Hf (Im-3m), dilute Cu solute; ML-DFT (r2SCAN); solution energy referenced to the solute's elemental chemical potential: 0.52 eV
amorphous gallium-silicon-tellurium-sulfur (10 at.% Ga, 6 at.% Si, 61 at.% Te and 23 at.% S); ML-r²SCAN+D3 (remark: a learned potential made the glass); formation energy per atom: -0.16 eV/atom
Ga6Cu3Te2Pt4 (#164); ML-DFT (r2SCAN); estimated energy band gap: 0.00 eV
Ca2Pt4ZnSb3 (#115); ML-DFT (r2SCAN); estimated energy band gap: 0.00 eV
CsY(SeO3)2 (C2/c); ML-DFT (r2SCAN); formation energy from the elements: -1.91 eV/atom
monolayer tin monosulfide/zinc(10-10); ML-r²SCAN+rVV10; work of adhesion W_adh for rigid separation: 0.52 J/m^2
InAl3O6 (#12), O vacancy defect; ML-DD-RSH-CAM (remark: further charges may be stable); (+1/0) defect level above the top of the valence band: 4.42 eV
CaCu5-type ThIr5; ML-r²SCAN, quasi-harmonic to first order; direction-averaged linear expansion coefficient αL(300 K) computed with the r2SCAN functional: 7.7 10⁻⁶/K
LaSrIr (P21/m), (101) surface; ML-r²SCAN+rVV10; workfunction: 2.63 eV
titanium (Ti) (#194), Sb as a dilute alloying solute; ML-DFT (r2SCAN); solution energy referenced to the solute's elemental chemical potential: -1.33 eV
TmCu2Pb2 (#139); ML-r²SCAN+rVV10; K0: 75 GPa
a-Bi28.2Sr20.4O28.8N22.6; ML-r²SCAN+rVV10 (remark: a learned potential made the glass); modulus of elasticity in tension: 37.9 GPa
Ba2MgBi2 (#36), Fe substituting for Mg; ML-r²SCAN+rVV10 with HSE06 band edges (remark: further charges may be stable); (0/-1) defect level above the top of the valence band: 0.83 eV
Ta2Si on SiGe(110); ML-r²SCAN with HSE06 band edges (remark: this method failed a lab check); n-type Schottky barrier: 0.59 eV
Ti4SnCo2Se (#187); ML-DFT (r2SCAN); formation energy from the elements: -0.51 eV/atom
CoIr2Al (010) surface (#65); ML-RPBE; E_ads(H) from RPBE: -0.45 eV